Crystal; Space group; Functional; Imaginary part of the interband dielectric function at 2 eV
Zn6AgFe5; Cmmm; ML-r²SCAN; 16.5
AgZr4Te8; R-3m; ML-r²SCAN; 8.7
Pt8AuSi5; C2/m; ML-r²SCAN; 19.6
Nb4ZnSi2Bi; Ama2; ML-r²SCAN; 21.3